Pt₃Pd₄Ga₄ in Immm, No. 71, (105) face; ML-r²SCAN; E_surf 1.3 J/m2